crystal & space group & system & method & remark & result \\
\hline
amorphous Y$_{0.35}$Hf$_{0.3}$Al$_{0.21}$Ta$_{0.14}$O$_{1.069}$N$_{0.48}$ & - & - & ML-r2SCAN with HSE06's shift & a learned potential made the glass; this method failed a lab check & estimated Tauc optical gap 3.73 eV \\
GdPS$_4$ & I4$_1$/acd & - & ML-DFT-r2SCAN & - & m$_h$* 2.04 m₀ \\
Nb$_2$AuSn(321) surface & I4/mmm & - & ML-RPBE & - & RPBE ΔE$_{ads}$(*H) -0.57 eV \\
monolayer ZrS2 on TiS2 & - & - & ML-r2SCAN+rVV10 & - & work of separation without relaxation 0.25 J/m^2 \\
La2SbSe & P4/mmm & (103) surface & ML-DFT-r2SCAN & - & vacuum work function 2.92 eV \\
Fm-3m KCl(110) on R-3m Bi2Se3(0001) & - & - & ML-r2SCAN+rVV10 & this method failed a lab check & interfacial work of separation 0.19 J/m^2 \\
cadmium(0001) on top of Ta-terminated ε-TaN-type tantalum nitride (0001) & - & - & ML-r2SCAN+rVV10 & this method failed a lab check & interfacial work of separation 3.26 J/m^2 \\
Sr$_2$CuUS$_5$ & Cmc2$_1$ & V$_{\mathrm{S}}^{0}$, sulfur chemical potential at its upper limit & ML-r2SCAN+D4 & - & energy of formation 2.50 eV \\
Zr$_5$Co$_4$Ge$_6$Ir$_5$Rh$_5$ & I-4m2 & - & ML-DFT-r2SCAN & - & shear modulus 88 GPa \\
1L-MoSe$_2$ supported on palladium(111) & - & - & ML-r2SCAN+rVV10 with HSE06 band edges & this method failed a lab check & n-type Schottky barrier 1.01 eV \\
cubic lanthanum aluminate (110)/copper indium diselenide (101) interface & - & - & ML-r2SCAN+rVV10 with HSE06 band edges & - & VBO (film relative to the substrate) -2.60 eV \\
SrNb$_6$O$_{16}$ & Amm2 & T = 300 K & ML-DFT-r2SCAN & - & lattice thermal conductivity κ$_{pure}$ of isotopically pure material 3.4 W/(m K) \\
amorphous Si$_{0.72}$Ta$_{0.2}$Y$_{0.08}$O$_{1.88}$N$_{0.12}$ & - & - & ML-DFT-HSE06 & a learned potential made the glass & estimated energy gap including band tails 4.44 eV \\
I$_2$Al$_2$TeSe$_3$ & C2 & T = 300 K & ML-r2SCAN+rVV10 & - & lattice thermal conductivity κ$_{pure}$ of isotopically pure material 1.03 W/(m K) \\
Hf$_2$Nb$_{18}$CdN$_{20}$ & P2/m & - & ML-DFT-r2SCAN & - & ΔE$_f$ -1.26 eV per atom \\
FeCr$_2$Se$_4$(13-1) surface & C2/m & - & ML-RPBE & - & ΔE_OH* (RPBE) 0.26 eV \\
BaO2·8H2O & C2/c & - & ML-DFT-r2SCAN & - & shear modulus 12.2 GPa \\
AuGeAsS(010) surface & Pmn2$_1$ & - & ML-DFT-r2SCAN & - & ionization potential 5.15 eV \\
1L-antimonene supported on Pt$_3$Sn(111) & - & - & ML-r2SCAN+rVV10 & - & work of separation without relaxation 1.66 J/m^2 \\
amorphous Si72Y18La10 oxynitride with 32% N & - & - & ML-r2SCAN+rVV10 & a learned potential made the glass & tensile modulus 112 GPa \\
Ru(0001) on LiYF4(112) (scheelite structure) & - & - & ML-r2SCAN+rVV10 with HSE06 band edges & - & n-type Schottky barrier 4.23 eV \\
Sr$_2$Ca$_2$Bi$_2$S & I4/mmm & - & ML-r2SCAN+rVV10 & - & m$_h$* 0.43 m₀ \\
NaMg6GaO8 & Fm-3m & - & ML-DFT-r2SCAN & - & optical dielectric constant calculated with r2SCAN 3.08 \\
InTeI & C2/m & - & ML-G0W0 with spin-orbit coupling & - & estimated band gap 2.18 eV \\